Values estimated by a neural network (not calculations):

* Ti2Re3Os (11-20) (#194): ML-r2SCAN work function 4.45 eV
* Zn3Ga4 (01-12) (#148): ML-r2SCAN work function 4.22 eV